Surrogate-model predictions

[ML-HSE06] HfO2 (space group Pca21), complex of W replacing a Hf atom and a Zr atom occupying a Hf site (remark: shallow levels aren't counted): -1/-3 level relative to the VBM = 5.11 eV